| crystal | space group | case | functional | remark | result |
|---|---|---|---|---|---|
| CsRb2PdF5 | P4/mbm | - | ML-r2SCAN and HSE06 | - | ε_s 7 |
| Ga2Au2Mg2Y | R-3m | (11-20)-oriented surface | ML-r2SCAN | - | E_ads(H) from r2SCAN -0.4 eV |
| KCrP2Se3S4 | C2 | - | ML-r2SCAN+rVV10 | - | hole effective mass 3.0 m_e |
| Sr3SbP | P21/c | - | ML-r2SCAN+rVV10 | - | estimated band gap E_g 1.2 eV |
| GaPt | Pnma | (001)-oriented surface | ML-r2SCAN | - | surface formation energy 1.2 J/m2 |
| V2HgO2F8 | P-1 | - | ML-HSE06 | - | estimated band gap E_g 4.8 eV |
| interface of β-AlGaO3 with β-AlIn0.5Ga0.5O3, (010) orientation, at the in-plane lattice constant of β-AlIn0.5Ga0.5O3 | - | - | an ML model of a dielectric-dependent hybrid+SOC | this method failed a lab check | hole barrier from β-AlGaO3 into β-AlIn0.5Ga0.5O3 0.1 eV |
| Ca-ended CaZrO3(010) with a Pd(111) overlayer | - | - | ML-r2SCAN+rVV10 with HSE06 band edges | - | electron injection barrier 2.7 eV |
| fcc In | - | germanium dissolved at low concentration | ML-r2SCAN | - | solution energy referenced to the solute's elemental chemical potential 0.7 eV |
| CoGa3 contact on Si(100), with Ca segregation | - | - | ML-r2SCAN with HSE06 band edges | this method failed a lab check | electron injection barrier 0.3 eV |
| amorphous (HfO2)0.573(SiO2)0.346(Ta2O5)0.081 | - | - | ML-r2SCAN | a learned potential made the glass | dielectric constant κ (static) 12 |
| Ho2NSi2 | Immm | (001)-oriented surface | ML-r2SCAN | - | electron work function 2.4 eV |
| HfMgS3 | Pnma | - | ML-PBE0 | without LO-TO splitting | highest Γ-point phonon frequency 398 cm-1 |
| Ca4LiN3 | P3m1 | - | ML-r2SCAN | - | formation enthalpy -0.8 eV/atom |
| KBr(001) with an Ag(001) overlayer | - | - | ML-r2SCAN+rVV10 with HSE06 band edges | - | electron injection barrier 2.2 eV |
| SrN6(001)/Mg3NF3(100) | - | - | ML-r2SCAN+rVV10 with HSE06 band edges | - | hole barrier from SrN6 into Mg3NF3 -0.8 eV |
| La2Ag6In3 | P-62m | - | ML-r2SCAN | - | plasma energy ħω_p 3.5 eV |
| interface of Sr0.5Pb0.5ZrO3 with CaSnO3, (001) orientation, at the in-plane lattice constant of NdGaO3 | - | - | an ML model of a dielectric-dependent hybrid+SOC | this method failed a lab check | electron barrier from Sr0.5Pb0.5ZrO3 into CaSnO3 -0.6 eV |
| Lu3Sc7Ga2N12 | P42/mnm | (100) surface | ML-r2SCAN | - | surface formation energy 1.4 J/m2 |
| SnFe10GaTa | Fm-3m | (111)-oriented surface | ML-r2SCAN | - | surface formation energy 2.0 J/m2 |
| Ni2Pt3Ag | Pmma | - | ML-r2SCAN | - | rigidity modulus 69 GPa |
| TcLiO3 | R-3 | - | ML-r2SCAN, without spin-orbit coupling, over all directions | - | effective mass of electrons 5 m_e |
| single-layer ZrNCl/W(111) interface | - | - | ML-r2SCAN+rVV10 | - | unrelaxed work of adhesion 0.8 J/m2 |
| ordered Na0.4Li0.6CaSb0.5As0.5 | P3m1 | - | ML-HSE06 | - | electronic dielectric constant 7.7 |
| CsIO3 | I4cm | temperature: 300 | ML-r2SCAN | - | Tr(κ_L)/3 of the isotopically pure material at 300 K (BTE, r2SCAN functional) 0.9 W/(m·K) |
| interface of KTaO3 with LaAl0.25Sc0.75O3, (001) orientation, at the in-plane lattice constant of LaAlO3 | - | - | an ML model of a dielectric-dependent hybrid+SOC | this method failed a lab check | hole barrier from KTaO3 into LaAl0.25Sc0.75O3 -0.4 eV |
| Ni2Co3Sr | P6/mmm | - | ML-r2SCAN | - | plasma energy ħω_p 4.3 eV |
| La3Si2O7Cl3 | P21 | - | ML-r2SCAN | - | ε_s 14 |
| amorphous Hf0.89Ti0.11O0.8N0.8 | - | - | ML-r2SCAN+rVV10 | a learned potential made the glass | Young's modulus 166 GPa |
| MgAg2GeTe2Se2 | P1 | (100)-oriented surface | ML-r2SCAN | - | surface formation energy 0.3 J/m2 |
| amorphous (SiO2)0.699(Sc2O3)0.205(TiO2)0.096 | - | - | an ML model of a learned potential | - | ρ 2.7 g/cm3 |
| Ca2Sb2O5 | Pnma | (110)-oriented surface, from the bulk band edges | ML-HSE06 | - | ionization potential (IP) 5.5 eV |